Values estimated by a neural network (not first-principles results).

We ran ML-r2SCAN+rVV10 on a film of tetragonal ZnGeP2(100) on tetragonal Bi2OS2(001), coincidence cell 2 and found that its interfacial dipole energy is 0.41 eV.
We ran ML-r2SCAN+rVV10 on C2/c Bi2Se3O10(110) on P21/m In6S7(001) and found that its interfacial dipole energy is -0.32 eV.
When I4/m Ba2CaWO6(112) on P-4m2 HgCdTe2(100) [zincblende (110)] is calculated with ML-r2SCAN+rVV10, the interfacial dipole energy is -0.96 eV.
When a film of cubic Ac(100) on cubic RbI(100) is calculated with ML-r2SCAN+rVV10, the interfacial dipole energy is 1.01 eV.